Values estimated by a neural network (not calculations)

Hf2IrGe2 (space group C2/m) by ML-r2SCAN => formation energy from the elements -0.8 eV atom⁻¹
GdPS (space group Pnma) by ML-r2SCAN => me* 0.4 m_0